# Machine-learning estimates for real and hypothetical materials (not simulated directly)

Calculations on the NaTaO3(010)/Rh(001) interface with ML-r2SCAN+rVV10 with HSE06 band edges yield an electron barrier height of 0.67 eV.